Surrogate-model predictions

A nearest-neighbor pair of P substituting for Hf and N in place of one O atom in monoclinic HfO2 was studied in ML-HSE06, where its defect-pair binding energy for N_O(-1) + P_Hf(+1) → N_O–P_Hf(0) equals 1.13 eV.